ML estimates for known or invented materials (not first-principles results)

LaGa3(BO3)4 (C2/c) by ML-DFT (r2SCAN) => static dielectric constant 13.1
BaHf2O5 (No. 62) by ML-r2SCANh => static dielectric constant 14.4